Estimated by a model fitted to DFT

ML-HSE06 run on β-Si3N4, nearest-neighbour pair of Ti substituting for Si and the Zr_Si substitutional defect finished: reaction energy gain for Ti_Si(-1) + Zr_Si(0) → Ti_Si–Zr_Si(-1) = 0.21 eV
surrogate HSE06 run on zinc-blende GaP [F-43m], Ca substituting for Ga next to F occupying one P site finished: binding energy of the neutral pair = 2.82 eV